Calculated results with some random noise added

approximate r2SCAN run on θ-Al2O3, interstitial In atoms with charge +1 finished: migration barrier (along [0 1 0]) = 1.28 eV
approximate HSE06 run on monoclinic HfO2 (P21/c), C at a site normally held by O immediately neighbouring C occupying one O site (remark: a level of C_O–C_O may be missing) finished: energy lowering upon pairing, C_O(+1) + C_O(+1) → C_O–C_O(+2) = 6.19 eV
approximate HSE06 run on Si-I, O interstitial in the first coordination shell of the Se_Si substitutional defect finished: E_C − ε(+2/+1) = 0.48 eV
approximate r2SCAN run on GeO2 (P42/mnm), interstitial Sn atoms in the +4 charge state, rutile finished: energy barrier for diffusion (excluding formation) (along [0 1 0]) = 1.88 eV
approximate HSE06 run on crystalline InGaZnO4, with Ga and Zn ordered in rows, Ga on Zn's site next to Li on Zn's site finished: binding energy of the neutral pair = 2.97 eV
approximate r2SCAN run on wurtzite ZnO, Sn_Zn–V_Zn pair, q = 0 finished: migration barrier (within the (0 0 1) plane) = 1.44 eV
approximate HSE06 run on bulk hexagonal BN, C on N's site next to a vacancy of B (remark: C_N–v_B(-3) may not be converged; C_N–v_B can rearrange into a lower defect; v_B can rearrange into a lower defect) finished: association energy for C_N(-1) + v_B(-2) → C_N–v_B(-3) = -1.12 eV
approximate HSE06 run on zinc-blende BAs, nearest-neighbor pair of carbon substituting for arsenic and beryllium at a boron site (remark: Be_B–C_As(0) may not be converged) finished: binding energy (positive if they attract) (between neutral defects) = 0.5 eV
approximate HSE06 run on rutile SnO2, first-neighbour pair formed by Sb occupying one Sn site and substitutional Al on the Sn site finished: transition level above valence band (+1/0) = 0.24 eV
approximate HSE06 run on monoclinic ZrO2, N_O-Y_Zr pair finished: stabilization energy of the pair in N_O(+5) + Y_Zr(-1) → N_O–Y_Zr(+4) = 1.51 eV
approximate HSE06 run on α-quartz SiO2 (P3221), B on Si's site next to B on Si's site (remark: the host may rearrange around B_Si–B_Si(0)) finished: neutral-state association energy = 2.6 eV
approximate r2SCAN run on GaP, diffusing Zn interstitials in charge state +2, zinc-blende finished: migration barrier (in all three dimensions) = 0.57 eV
approximate HSE06 run on HfZrO4 (Pc), nearest-neighbour configuration of Si on the Hf sublattice and La on the Hf sublattice, an ordered alloy (remark: the host may rearrange around La_Hf–Si_Hf(+2); the host may rearrange around La_Hf(+1)) finished: binding energy (positive if they attract) (La_Hf(+1) + Si_Hf(+1) → La_Hf–Si_Hf(+2)) = 0.21 eV
approximate HSE06 run on diamond (C), Be on C's site next to Si on C's site finished: E_B (neutral) = 2.94 eV
approximate HSE06 run on 4H-SiC, vacancy left by a missing Si atom with one B atom in place of a host Si atom as its nearest neighbour (remark: B_Si–v_Si can rearrange into a lower defect; v_Si can rearrange into a lower defect) finished: energy released by the reaction B_Si(-1) + v_Si(-1) → B_Si–v_Si(-2) = -0.6 eV
approximate r2SCAN run on bulk 2H-MoS2, O_S + V_S complex in the 0 charge state (remark: At the highest saddle the closed shell isn't the lowest electronic state; If the spin changes on the way, to 2 unpaired electrons, the barrier in r2SCAN could be as low as 2.74 eV; If the spin changes on the way, to 2 unpaired electrons, the barrier in HSE06 could be as low as 2.54 eV) finished: migration barrier (within the (0 0 1) plane) = 3.3 eV
approximate HSE06 run on bixbyite Sc2O3, Mg occupying one Sc site and a vacancy on the O sublattice side by side finished: distance of the 0/-1 level below the conduction band = 1.08 eV
approximate HSE06 run on ZB GaAs, B on Ga's site next to interstitial Li finished: binding energy associated with B_Ga(0) + Li_i(+1) → B_Ga–Li_i(+1) = -0.12 eV
approximate HSE06 run on bixbyite Y2O3, 1NN complex of a single Hf atom replacing Y with substitutional Ge on the Y site (remark: some electrons of Ge_Y(-2) may be the host's own) finished: fixed-charge binding energy for Ge_Y(-2) + Hf_Y(0) → Ge_Y–Hf_Y(-2) = 0.97 eV
approximate r2SCAN run on rock-salt MgO, -3 state of vacancy-assisted Na on Mg sites (with V_Mg) (remark: The guest and the vacancy have formal charges of one sign, so they may repel, and be kept together only by the definition) finished: migration energy (in all three dimensions) = 1.53 eV
approximate HSE06 run on beta-Ga2O3 (C2/m), complex of a C_O substitution and a vacant O site finished: 0/-2 level, VBM-referenced = 3.6 eV
approximate HSE06 run on ZnTe (F-43m), interstitial Hf diffusion, zinc-blende, charge +2 finished: diffusion barrier (in all three dimensions) = 1.02 eV
approximate r2SCAN run on ZnS, Hf(i) carrying total charge +2, zinc-blende finished: migration barrier (in all three dimensions) = 0.43 eV
approximate HSE06 run on Ge-I, substitutional N on the Ge site with In at a site normally held by Ge as its nearest neighbour finished: binding energy (positive if they attract) (between neutral defects) = 1.44 eV